ZnSrCaAs2(11-20) surface (P3m1, trigonal); ML-r2SCAN+rVV10; surface energy 0.99 J/m²
WCu2O4 (P-1, triclinic), point defect Ta_W; ML-r2SCAN with HSE06 band edges (remark: further charges may be stable); transition level above valence band (0/-1) 0.69 eV